Estimated by a model fitted to DFT

- Im-3m iron(110) on a Pm-3m HfIr3(100) substrate: surrogate r²SCAN+rVV10 work of separation 5.07 J/m²
- Mg(0001) on Pt-ended PtCoO2(0001) (delafossite structure): surrogate r²SCAN+rVV10 (remark: this method has passed no lab check, and failed one on pairs that react) work of separation 4.44 J/m²
- P-6m2 niobium nitride (10-10) on an I4/m digallium pentatelluride (101) substrate: surrogate r²SCAN+rVV10 (remark: this method failed a lab check: work of separation) work of separation 0.35 J/m²
- Cmcm indium vanadate (010) on an I41/a barium tungstate (101) substrate: surrogate r²SCAN+rVV10 work of separation 0.46 J/m²
- Fm-3m holmium monotelluride (100) on a F-43m silicon carbide (100) substrate: surrogate r²SCAN+rVV10 (remark: this method failed a lab check: work of separation) work of separation 2.72 J/m²
- Pm-3m MgPd(110) on a F-43m gallium antimonide (100) substrate: surrogate r²SCAN+rVV10 (remark: this method failed a lab check: work of separation) work of separation 1.77 J/m²
- Fm-3m LaMg3(111) on a Fd-3m TiW(111) [bcc (111)] substrate: surrogate r²SCAN+rVV10 work of separation 2.94 J/m²
- Fm-3m thorium dioxide (111) on a R-3m sodium lutetium sulfide (0001) substrate: surrogate r²SCAN+rVV10 work of separation 0.44 J/m²
- I4/mcm Fe2B(101) on Cmcm YSi(010): surrogate r²SCAN+rVV10 work of separation 2.73 J/m²
- P4/mmm PdHg(110) on a Fd-3m silicon(111) substrate: surrogate r²SCAN+rVV10 (remark: this method failed a lab check: work of separation) work of separation 2.33 J/m²
- Fddd titanium digermanide (111) on a Fm-3m neodymium monosulfide (100) substrate: surrogate r²SCAN+rVV10 work of separation 1.17 J/m²
- Pmmn Cu3Al(021) on a R-3m RbLuSe2(10-11) substrate: surrogate r²SCAN+rVV10 (remark: this method failed a lab check: work of separation) work of separation 0.62 J/m²
- vanadium(110) coating on fluorite-structured ceria(111): surrogate r²SCAN+rVV10 (remark: this method failed a lab check: a work of adhesion's change between two substrates) work of separation 3.47 J/m²
- Pm-3m LuMg(110) on a Pnma Ru2Si(010) substrate: surrogate r²SCAN+rVV10 work of separation 3.87 J/m²
- I4/mmm diplatinum silicide (112) on an I41/a strontium tungstate (001) substrate: surrogate r²SCAN+rVV10 (remark: this method failed a lab check: work of separation) work of separation 0.49 J/m²
- K(110) on TiO2-ended BaTiO3(001) (cubic perovskite structure): surrogate r²SCAN+rVV10 (remark: this method failed a lab check: a work of adhesion's change between two substrates) work of separation 1.3 J/m²
- yttrium(0001) coating on Al-ended aluminium diboride-structured aluminum diboride (0001): surrogate r²SCAN+rVV10 (remark: this method has passed no lab check, and failed one on pairs that react) work of separation 2.84 J/m²
- Fd-3m dititanium carbide (111) on a Fm-3m titanium carbide (100) substrate: surrogate r²SCAN+rVV10 work of separation 4.29 J/m²
- Pm-3m LaPb3(111) on a R-3m molybdenum diboride (10-11) substrate: surrogate r²SCAN+rVV10 work of separation 2.53 J/m²
- I4/mcm titanium diantimonide (101) on an I4/mmm Mn2Au(001) substrate: surrogate r²SCAN+rVV10 work of separation 2.41 J/m²
- Fm-3m K2Pt(110) on a R-3m RbLaS2(0001) substrate: surrogate r²SCAN+rVV10 work of separation 0.46 J/m²
- Pm-3m LuPd(110) on a P-3m1 AgScSe2(10-10) substrate: surrogate r²SCAN+rVV10 (remark: this method failed a lab check: work of separation) work of separation 1.89 J/m²
- Pnma potassium sulfate (001) on a Pnma sodium magnesium fluoride (001) substrate: surrogate r²SCAN+rVV10 work of separation 0.32 J/m²
- Fm-3m cobalt(100) on a F-43m TmNiSb(110) substrate: surrogate r²SCAN+rVV10 (remark: this method failed a lab check: work of separation) work of separation 2.98 J/m²
- beryllium(0001) coating on tantalum nitride (10−11) (ε-TaN type): surrogate r²SCAN+rVV10 (remark: this method has passed no lab check, and failed one on pairs that react) work of separation 3.15 J/m²
- Fd-3m SrPd2(111) on P63/mmc Ta3AlC2(0001): surrogate r²SCAN+rVV10 work of separation 2.73 J/m²
- Pnnm iron diphosphide (001) on a Pnma calcium scandate (100) substrate: surrogate r²SCAN+rVV10 work of separation 0.87 J/m²
- Pbca ZnSb(010) on Fm-3m CaS(100): surrogate r²SCAN+rVV10 work of separation 0.36 J/m²
- P21/m Ta2Se3(10-1) on a F-43m beryllium sulfide (110) substrate: surrogate r²SCAN+rVV10 (remark: this method failed a lab check: work of separation) work of separation 0.29 J/m²
- Fm-3m Ni(100) on Cmce KO(110): surrogate r²SCAN+rVV10 (remark: this method failed a lab check: work of separation) work of separation 0.86 J/m²
- Fm-3m potassium telluride (110) on a Fm-3m cesium fluoride (110) substrate: surrogate r²SCAN+rVV10 work of separation 0.53 J/m²
- I-4 Ti3Ge(110) on a Pm-3m PdCu3(110) substrate: surrogate r²SCAN+rVV10 work of separation 3.58 J/m²